Estimated by a model fitted to DFT

[ML-r2SCAN+rVV10] tetragonal LaCuOSe(101) on top of trigonal AlPO4(0001): work of separation = 1.04 J m-2
[ML-r2SCAN+rVV10] rhombohedral Ni3Se2(10-11) on top of cubic Co2MnSn(111): work of separation = 2.58 J m-2
[ML-r2SCAN+rVV10] I4/mmm K2HgO2(110) on P63mc ZnO(11-20): work of separation = 0.79 J m-2
[ML-r2SCAN+rVV10] I4/mmm TiAl3(101) on P63/mmc Co(10-10): work of separation = 3.73 J m-2
[ML-r2SCAN+rVV10] rhombohedral NiS(11-20) on top of cubic ZrRh3(110): work of separation = 2.79 J m-2
[ML-r2SCAN+rVV10] cubic Rh(110) on top of rhombohedral NaTmS2(10-14) (remark: this method failed a lab check: work of separation): work of separation = 2.12 J m-2
[ML-r2SCAN+rVV10] Fm-3m Th(110) on Fm-3m K2Te(110) (remark: this method failed a lab check: work of separation): work of separation = 0.61 J m-2
[ML-r2SCAN+rVV10] tetragonal BaTiO3(110) on top of tetragonal CaGeN2(110): work of separation = 1.13 J m-2
[ML-r2SCAN+rVV10] cubic VRh3(100) on top of tetragonal Pd4Se(110): work of separation = 4.63 J m-2
[ML-r2SCAN+rVV10] cubic Ti3InN(100) on top of cubic Nb(100): work of separation = 3.93 J m-2
[ML-r2SCAN+rVV10] tetragonal MnAl(001) on top of tetragonal Zr2Si(211): work of separation = 3.57 J m-2
[ML-r2SCAN+rVV10] rhombohedral Y2C(0001) on top of hexagonal Sm(0001): work of separation = 2.01 J m-2